monoclinic C11H10N2O (space group Cc, no. 9) by ML-HSE06 -> high-frequency dielectric constant 2.97
La3GdZr4O14 (space group P21/c) by ML-r2SCAN -> high-frequency dielectric constant ε∞ (r2SCAN) 4.56
rhombohedral thallium cadmium fluoride TlCdF3 (space group R3c, no. 161) by ML-r2SCAN -> high-frequency dielectric constant 3.14
monoclinic Li4P2S7 (space group C2/c, no. 15) by ML-HSE06 -> high-frequency dielectric constant 3.91
cubic BaCaInSbO6 (space group F-43m, no. 216) by ML-HSE06 -> high-frequency dielectric constant 3.78
orthorhombic Ca(AsF6)(BF4) (space group Pnma, no. 62) by ML-HSE06 -> high-frequency dielectric constant 1.86
tetragonal plutonium indium oxide PuIn4O6 (space group P4/mnc, no. 128) by ML-HSE06 -> high-frequency dielectric constant 5.10
Hf8O15 (space group Pmm2) by ML-r2SCAN -> high-frequency dielectric constant ε∞ (r2SCAN) 5.56
tetragonal ZnCdSi2As4 (space group I-4, no. 82) by ML-r2SCANh -> high-frequency dielectric constant 10.5
monoclinic Ba2BiSb3P2O15 (space group C2/m, no. 12) by ML-r2SCANh -> high-frequency dielectric constant 3.56
monoclinic HInGe2O6 (space group C2/c, no. 15) by ML-HSE06 -> high-frequency dielectric constant 3.19
orthorhombic Ba3Ti2GeO9 (space group P2_12_12_1, no. 19) by ML-r2SCAN -> high-frequency dielectric constant 4.23